formula  theory  remark  static dielectric constant
amorphous In49W34Sn11Hf6 oxide  ML-r²SCAN  a learned potential made the glass  14.5